- Nb8Ni4P4Te8V in P4mm, No. 99: ML-r2SCAN+rVV10 shear modulus μ 39.4 GPa
- Zr2Fe in I4/mcm: ML-r²SCAN plasma energy ħω_p 3.01 eV
- Cm AlGa3N4 (010) [wurtzite (11-20)] deposited on Cmc2_1 Si2N2O (100): ML-r2SCAN+rVV10 with HSE06 band edges valence band offset Ev(film) − Ev(substrate) 0.66 eV
- HfSc3Ti13Sn3N8 in P1: ML-r²SCAN shear modulus μ 93 GPa
- CsH2O2Ta in Pnma, No. 62: ML-r²SCAN effective mass of a hole (m*h) 2.83 m_e
- Ag18C6N3Ti2 in Cm, No. 8: ML-r²SCAN (remark: without LO-TO splitting) highest optical phonon frequency at Γ 1362 cm^-1
- ordered In0.75Al0.25Se in P3m1, No. 156: ML-r²SCAN K0 19.8 GPa
- amorphous Zr41Mg18Nb27Ti14: ML-r²SCAN (remark: a learned potential made the glass) ρ 5.93 g/cm³
- Si19.5Al15.9Sr4.4O45.7N14.4 glass: ML-r²SCAN (remark: a learned potential made the glass) energy of formation per atom -2.56 eV/atom
- scandium pyrosilicate in C2/m, No. 12, Rh on the Sc site: ML-r2SCAN with HSE06 band edges (remark: further charges may be stable) charge-state transition level (0/-) referenced to the VBM 4.07 eV
- K2NaO8P2Tm in Fmmm, No. 69: ML-HSE (remark: 4f levels left out) estimated energy band gap 6.97 eV
- BaLa2S5Zn in I4/mcm, No. 140, Y on the La site: ML-HSE (remark: further charges may be stable) charge-state transition level (+/0) referenced to the VBM 0.04 eV
- C2/m HgCdO2 (100) deposited on R-3c Al2O3 (0001), coincidence cell 2: ML-r2SCAN+rVV10 with HSE06 band edges valence band offset Ev(film) − Ev(substrate) 0.62 eV
- amorphous Hf55W35Si10 oxide: ML-r²SCAN (remark: a learned potential made the glass) static dielectric constant ε0 12.4
- Fm-3m PtSn2 (111) contact to P6_3mc GaN (11-20): ML-r2SCAN+rVV10 with HSE06 band edges (remark: this method failed a lab check) electron barrier height 1.13 eV
- tantalum-germanium-sulfur glass (23 at.% Ta, 9 at.% Ge and 68 at.% S): ML-r2SCAN+D3 (remark: a learned potential made the glass) energy of formation per atom -0.79 eV/atom